CaCu2SnPb2Se6 (Pnma, No. 62); ML-r2SCAN and r2SCAN+rVV10; high-frequency relative permittivity: 12.1
VN(100) contact to PtSe2 monolayer; ML-r2SCAN+rVV10; rigid work of separation: 0.81 J m-2
MoP/6H-SiC(000-1) contact; ML-r2SCAN with HSE06 band edges (remark: this method failed a lab check); E_c − E_F at the interface: 0.72 eV
(111) Y3MgIr3Zn2 surface (Amm2, No. 38); ML-r²SCAN; vacuum work function: 3.44 eV
Ca2Mn12Si7 (P-6, No. 174); ML-r²SCAN; modulus of rigidity (G): 61 GPa
hexagonal Co(0001) with a hexagonal MgTe(10-10) overlayer; ML-r2SCAN+rVV10 (remark: this method failed a lab check); work of separation W_sep: 1.49 J m-2
amorphous In–Ga–Se (19 at.% In, 17 at.% Ga and 64 at.% Se); ML-r2SCAN+rVV10 (remark: a learned potential made the glass); elastic modulus: 30.1 GPa
SrNiPt3S2O6 (I-4); ML-r2SCAN+U; estimated band gap: 1.09 eV
amorphous Sb–P–Te (21 at.% Sb, 7 at.% P and 72 at.% Te); ML-r2SCAN+rVV10 (remark: a learned potential made the glass); formation energy: 0.07 eV per atom
MgY on 4H-SiC(000-1); ML-r2SCAN with HSE06 band edges (remark: this method failed a lab check); E_c − E_F at the interface: 1.81 eV
BaCa5Se6 (C2/m, No. 12); ML-r2SCAN and r2SCAN+rVV10; high-frequency relative permittivity: 5.04
La4Br5Cl (C2/m, No. 12); ML-r2SCAN+rVV10; formation energy from the elements: -1.94 eV per atom
amorphous Ge79W13Ga8 oxide; ML-r2SCAN with HSE06's shift (remark: a learned potential made the glass; this method failed a lab check); estimated Tauc gap: 4.64 eV
In0.625Ga0.375P/In0.3125Al0.6875P on GaAs(110); ML-HSE06 with spin–orbit coupling (remark: this method failed a lab check); VBO (In0.625Ga0.375P − In0.3125Al0.6875P): 0.40 eV
Zn2CeAg5S6 (C2/m, No. 12); ML-r²SCAN; conduction-band effective mass: 0.39 m_e
CaScSn (P4/nmm), (110) surface; ML-GGA-PBEsol; vacuum work function: 2.97 eV
HfNbBeB3 (P3m1, No. 156); ML-r²SCAN; electrical resistivity at 300 K: 10.5 μΩ-cm
amorphous Si0.65Nb0.3Zn0.05Ox; ML-r2SCAN+rVV10 (remark: a learned potential made the glass); density: 2.93 g/cc
orthorhombic Mg2PN3(100) with a tetragonal Ti4O5(001) overlayer; ML-r2SCAN+rVV10 (remark: this method failed a lab check); work of separation W_sep: 1.93 J m-2
amorphous Ga–Ge–Te–S (7 at.% Ga, 8 at.% Ge, 37 at.% Te and 48 at.% S); ML-r2SCAN+D3 (remark: a learned potential made the glass); formation energy: -0.12 eV per atom
(101) SrHf(PO4)2 surface (C2/m, No. 12), from the bulk band edges; ML-r²SCAN; IP: 7.91 eV
K4Ti3S14 (C2/c, No. 15); ML-HSEsol; static relative permittivity: 9.4
(10-12) TlZn2 surface (P6/mmm, No. 191); ML-r2SCAN+rVV10; vacuum work function: 3.99 eV
BeZnAg2PbSe5 (I-4, No. 82); ML-r²SCAN (remark: without LO-TO splitting); highest-frequency Γ mode without LO–TO splitting: 466 cm^-1
(010) Ag2CuSeCl2 surface (Imm2, No. 44); ML-r²SCAN; γ_surf: 0.17 J m-2
Sc3YO6 (Ia-3, No. 206), interstitial Na; an ML model of the study of a defect (r2SCAN, against HSE06's band edges) (remark: further charges may be stable); mid-gap defect formation energy in the most favourable chemical-potential limit: 0.38 eV
Ca2Hg8Te (Pmma, No. 51); ML-r²SCAN; B_0: 36.0 GPa
amorphous Nb-Hf-Al-Si-O-N (cation ratio Nb:Hf:Al:Si = 52:22:17:9, N/(N+O) = 0.11); ML-r2SCAN with HSE06's shift (remark: a learned potential made the glass; this method failed a lab check); estimated Tauc gap: 3.81 eV
Na2LiInAs2 (Ibam); ML-HSE06; estimated band gap: 1.25 eV
La3VZn14Cu3 (Cmcm, No. 63); ML-r²SCAN; unscreened plasma frequency: 2.45 eV
SiGe2N4(110) (Pn-3m) with a cubic Na2S(110) overlayer, coincidence cell 2; ML-r2SCAN+rVV10 (remark: this method failed a lab check); work of separation W_sep: 1.21 J m-2
amorphous Si0.53Al0.31Zr0.16Ox; ML-r²SCAN (remark: a learned potential made the glass); ε(0): 6.64